Machine-learning estimates, not calculations

According to ML-r2SCAN+rVV10, CaWO4 (112) grown on Nb2O5 (111) has a work of separation (WoS) of 1.27 J m-2.
According to ML-r2SCAN+rVV10, CuCl (110) grown on NiWO4 (120) has a work of separation (WoS) of 0.42 J m-2.
At the ML-r2SCAN+rVV10 level, Fd-3m Ge(111) on P4mm BaTiO3(100) shows a work of separation (WoS) of 0.93 J m-2.
According to ML-r2SCAN+rVV10, P63/mmc Mg(10-10) on P6/mmm YSi2(10-11) has a work of separation (WoS) of 1.46 J m-2.